Estimated by a model fitted to DFT

At the ML-predicted HSE06 level, a Cd–Co defect pair (Cd<sub>Al</sub>–Co<sub>i</sub>) in sapphire (Al<sub>2</sub>O<sub>3</sub>) shows an E<sub>b</sub> (Cd<sub>Al</sub> (q = -1) + Co<sub>i</sub> (q = -1) ⇌ (Cd<sub>Al</sub>–Co<sub>i</sub>) (q = -2), energy released on pairing) of 0.17 eV. According to estimated HSE06, an As–vacancy defect pair (As<sub>N</sub>–v<sub>N</sub>) in AlN (remark: shallow levels aren't counted) has a charge-state transition level (2−/1−) under the CBM of 0.23 eV. At the surrogate HSE06 level, Zn on Ge's site next to a vacancy of Ge in diamond-cubic Ge (Fd-3m) shows an E<sub>b</sub> (E<sub>F</sub> = E<sub>v</sub> + E<sub>g</sub>/2, energy released on pairing) of 0.74 eV. At the ML-predicted HSE06 level, a H–Mn defect pair (H<sub>i</sub>–Mn<sub>i</sub>) in monoclinic Ga<sub>2</sub>O<sub>3</sub> (remark: shallow levels aren't counted) shows a charge-state transition level (2+/3+) referenced to the VBM of 2.18 eV. At the ML-predicted HSE06 level, a Nb–K defect pair (Nb<sub>Hf</sub>–K<sub>i</sub>) in monoclinic HfO<sub>2</sub> (P2<sub>1</sub>/c) shows an E<sub>b</sub> (Nb<sub>Hf</sub> (q = +1) + K<sub>i</sub> (q = +1) ⇌ (Nb<sub>Hf</sub>–K<sub>i</sub>) (q = +2), energy released on pairing) of -0.06 eV. At the ML-estimated r2SCAN level, diffusion of interstitial Ta in 4H-SiC (P6<sub>3</sub>mc) (2+ charge state) shows a migration barrier of 2.24 eV. At the ML-predicted HSE06 level, a Mg–vacancy defect pair (Mg<sub>Zr</sub>–v<sub>Zr</sub>) in m-ZrO<sub>2</sub> shows an E<sub>b</sub> (E<sub>F</sub> = E<sub>v</sub> + E<sub>g</sub>/2, energy released on pairing) of -1.05 eV. At the ML-predicted HSE06 level, a Cu–O defect pair (Cu<sub>i</sub>–O<sub>i</sub>) in α-quartz SiO<sub>2</sub> (P3<sub>2</sub>21) shows an E<sub>b</sub> (Cu<sub>i</sub> (q = +2) + O<sub>i</sub> (q = 0) ⇌ (Cu<sub>i</sub>–O<sub>i</sub>) (q = +2), energy released on pairing) of 0.51 eV.